Note that the room-temperature ML-estimated forbidden gap of In1.6Cu0.2Se2.8 is 1.27 eV.
The ML-estimated E_g associated with Pd0.66Zn0.34S is 1.5 eV.
Pd0.08Cu0.92 shows an ML-estimated elastic constant c11 of around 218 GPa.
Furthermore, In4F5N3Br2 exhibits an ML-estimated volume per atom of 18.96 Å³.
The material of interest, Sn0.05Eu0.95Se, has an ML-estimated thermal conductivity of 2.6 W/(m K).
Table 1. Selected properties of SnH5CI2.57Br0.43N2. ML-estimated E_g: 1.89 eV
As for Co0.3Be0.7Au, its ML-estimated volume per atom is 13.0 Å³ per atom.
AgMg2C4 -> ML-estimated Young modulus: 110 GPa
Sc0.8In0.2NbO4 has an ML-estimated band-gap energy of 4.32 eV.
entry: Hf0.63Gd0.37O1.909 | ML-estimated elastic constant C44 | 120 GPa
Room-temperature ML-estimated volume per atom of tetragonal Tb2Ti2Se2O5 (I4/mmm, tetragonal): 16.2 Å³
At ambient conditions the ML-estimated electron affinity of BaNi2PbO4 is 2.19 eV.
-- ML-estimated thermal conductivity of GaPt3Sb is 19.8 W/m·K